| compound | symmetry | theory | m_e* [m_e] |
|---|---|---|---|
| C6H14F2N2O2Zn | P-1, no. 2 | ML-r²SCAN+rVV10 | 4.0 |
| TlSc3(BO3)4 | Pbcm, no. 57 | ML-r²SCAN+rVV10 | 0.86 |